Machine-learning estimates, not calculations

Al$_2$O$_3$ (R$\bar{3}$c, No. 167), $\mathrm{Va_{Al}}$-mediated $\mathrm{Mn_{Al}}$ diffusion, corundum, q = -1 by estimated r2SCAN => migration barrier 2.95 eV